Surrogate-model predictions

crystal & functional & remark & W_sep [J/m²] \\
\hline
Rh(001)/B-terminated aluminium diboride-type VB2(0001) stack & ML-predicted r2SCAN+rVV10 & this method has passed no lab check, and failed one on pairs that react & 5.28 \\
I4/mmm VNi3(001) on Pm-3m K3AuO(100) & ML-predicted r2SCAN+rVV10 & this method failed a lab check: work of separation & 1.16 \\
I4/mmm Sr4As2O(101) on P-3m1 CaMg2Sb2(10-11) & ML-predicted r2SCAN+rVV10 & - & 1.18 \\
AgScSe2(0001)/BaZnOS(110) interface & ML-predicted r2SCAN+rVV10 & - & 1.13 \\
CrB(010)/AgInO2(01-12) interface & ML-predicted r2SCAN+rVV10 & this method failed a lab check: work of separation & 2.29 \\
Ir(111)/Mo-terminated A15-type Mo3Si(001) stack & ML-predicted r2SCAN+rVV10 & this method has passed no lab check, and failed one on pairs that react & 4.31 \\
Hf5Al3N(0001)/BaS3(100) interface & ML-predicted r2SCAN+rVV10 & this method failed a lab check: work of separation & 3.86 \\
Tm(10-11)/Re(10-10) interface & ML-predicted r2SCAN+rVV10 & - & 3.93 \\
KZnF3(100)/TiNiSn(110) interface & ML-predicted r2SCAN+rVV10 & - & 1.41 \\
MgB2(0001)/RbSmS2(0001) interface & ML-predicted r2SCAN+rVV10 & this method failed a lab check: work of separation & 0.55 \\
I4/m Ti4O5(001) on Pm-3m MgPd(100) & ML-predicted r2SCAN+rVV10 & - & 2.15 \\
Fd-3m Ge(100) on P-3m1 Sm2O2Se(01-11) & ML-predicted r2SCAN+rVV10 & - & 0.86 \\
LaSn3(111)/SrMg(111) interface & ML-predicted r2SCAN+rVV10 & - & 1.43 \\
FePd(101)/PtTe(0001) interface & ML-predicted r2SCAN+rVV10 & - & 1.63 \\
CsF(100)/YCuO2(11-20) interface & ML-predicted r2SCAN+rVV10 & - & 0.91 \\
HfTe5(010)/Sm2O2S(0001) interface & ML-predicted r2SCAN+rVV10 & this method failed a lab check: work of separation & 0.28 \\
Mo3Ga(111)/ThNi2(0001) interface & ML-predicted r2SCAN+rVV10 & - & 5.16 \\
LuS(100)/SiC(100) [F-43m] interface & ML-predicted r2SCAN+rVV10 & this method failed a lab check: work of separation & 3.57 \\
TiRu(100)/BaZnO2(01-12) interface & ML-predicted r2SCAN+rVV10 & this method failed a lab check: work of separation & 2.57 \\
NbO(100)/CoS2(100) interface & ML-predicted r2SCAN+rVV10 & - & 3.17 \\
Pnnm FeSe2(001) on Pbam Ca2SnO4(010) & ML-predicted r2SCAN+rVV10 & - & 1.27 \\
Os(0001)/W5Si3(110) interface & ML-predicted r2SCAN+rVV10 & - & 5.95 \\
ZrTe(10-10)/CoSi2(110) interface & ML-predicted r2SCAN+rVV10 & - & 1.07 \\
Ni(100)/NiMnSb(110) interface & ML-predicted r2SCAN+rVV10 & - & 3.45 \\